Surrogate-model predictions for known or invented materials (not simulated directly):

1. single-layer WSe2 on a RhTe2 electrode: ML-r2SCAN+rVV10 work per unit area to rigidly separate the interface 0.32 J/m^2